Machine-learning estimates for possibly hypothetical materials (not first-principles results)

We ran ML-r2SCAN on Pt4Pd5V4(1 0 1) surface (space group I4/m) and found that its surface energy σ is 2.1 J/m2.

When GaTi4C2S(20-21) surface (space group P-6m2) is calculated with ML-r2SCAN, the surface energy σ is 2.0 J/m2.

When La2BaSe4(1 1 2) surface (space group I-42d) is calculated with ML-r²SCAN+rVV10, the surface energy σ is 0.8 J/m2.

When the (01-15) surface of BaGeS2 (space group R-3m) is calculated with ML-r²SCAN+rVV10, the surface energy σ is 0.3 J/m2.

When CoW3Sc2(0 1 0) surface (space group Cmcm) is calculated with ML-r2SCAN, the surface energy σ is 2.2 J/m2.

When Au2Cu3Sb(0001) surface (space group P6_3/mmc) is calculated with ML-r²SCAN+rVV10, the surface energy σ is 0.9 J/m2.

When UMn2ZnO6(11-20) surface (space group R3) is calculated with ML-r2SCAN, the surface energy σ is 0.9 J/m2.

When Rh8Ca(1 0 0) surface (space group P-1) is calculated with ML-r2SCAN, the surface energy σ is 1.9 J/m2.